- Fe6SGe [P4/mmm, #123], (112) surface: ML-DFT-r2SCAN work function 4.53 eV